Ba2AcNpO6 (P21/c), O vacancy by ML-HSE (remark: further charges may be stable) -> transition level above valence band (+1/0) 2.7 eV
YSc<sub>3</sub>Te<sub>6</sub> (Fdd2), F<sub>Te</sub> defect by ML-HSE (remark: further charges may be stable) -> transition level above valence band (+1/0) 0.7 eV
CuAsO4 (C2/m), interstitial H by ML-HSE (remark: further charges may be stable) -> transition level above valence band (+1/0) 1.2 eV
Na<sub>3</sub>AgO<sub>2</sub> (Ibam), vanadium at the Na position by ML-r²SCAN with HSE06 band edges (remark: further charges may be stable) -> transition level above valence band (+1/0) 1.8 eV
barium tetragermanate (P321), Sb<sub>Ge</sub> defect by ML-r²SCAN with HSE06 band edges (remark: further charges may be stable) -> transition level above valence band (+1/0) 4.2 eV
Na<sub>3</sub>Gd(CO<sub>3</sub>)<sub>3</sub> (Ama2), V<sub>Gd</sub> defect by ML-HSE (remark: further charges may be stable) -> transition level above valence band (+1/0) 0.8 eV
CsGdCdSe3 (Cmcm), Ta on Cs's site by ML-HSE (remark: further charges may be stable) -> transition level above valence band (+1/0) 1.9 eV
PtP<sub>2</sub>S<sub>6</sub> (R3), S<sub>P</sub> defect by ML-HSE (remark: further charges may be stable) -> transition level above valence band (+1/0) 1.1 eV